Estimated by a model fitted to DFT

Q: What does ML-predicted r2SCAN+rVV10 give for Pnma SrSnO3(101) on Cmcm Sr3Sn2O7(100)?
A: The interface separation energy is 2.87 J m-2.

Task: estimate the ML-predicted r2SCAN+rVV10 result for trigonal Ta2C(0001) with a NaCl-type ThGe(100) overlayer.
Answer: interface separation energy 3.25 J m-2

Task: estimate the ML-predicted r2SCAN+rVV10 result for cubic GaP(110) with a tetragonal YSi2(101) overlayer (remark: this method failed a lab check: work of separation).
Answer: interface separation energy 1.24 J m-2

Q: What does ML-predicted r2SCAN+rVV10 give for Os(0001) deposited on TiAl-terminated antiperovskite-structured Ti3AlC(111) (remark: this method has passed no lab check, and failed one on pairs that react)?
A: The work of interfacial separation per unit area is 5.76 J m-2.

Q: What does ML-predicted r2SCAN+rVV10 give for orthorhombic NbB(001) with a B2 TiTc(111) overlayer?
A: The interface separation energy is 4.8 J m-2.

Task: estimate the ML-predicted r2SCAN+rVV10 result for aragonite-type NdBO3(101) with a cubic LuPd(110) overlayer (remark: this method failed a lab check: work of separation).
Answer: interface separation energy 1.45 J m-2

Task: estimate the ML-predicted r2SCAN+rVV10 result for P3121 GeO2(10-11) on P-3m1 Mg3Nb6O11(10-10).
Answer: interface separation energy 2.54 J m-2

Task: estimate the ML-predicted r2SCAN+rVV10 result for P21/m Nb2Se3(10-1) on Fm-3m SrF2(111) (remark: this method failed a lab check: work of separation).
Answer: interface separation energy 0.47 J m-2